Estimated by a model fitted to DFT

[ML-HSE06] hafnium zirconate (space group Pc), tungsten substituting for hafnium neighboring an oxygen monovacancy (W_Hf–V_O), long-range-ordered alloy: binding energy for Fermi level at the host's own trapped hole's level (positive means attraction) = -0.09 eV
[estimated HSE06] gallium monoarsenide, zirconium substituting for gallium neighboring interstitial hydrogen (Zr_Ga–H_i): binding energy for Fermi level at the valence band maximum (positive means attraction) = -0.18 eV
[surrogate HSE06] gallium monophosphide, Zr_i migration, net charge +4: migration barrier = 2.32 eV
[ML-estimated r²SCAN] zircon-type hafnium(IV) silicate, P_i migration, singly positive: migration barrier = 0.95 eV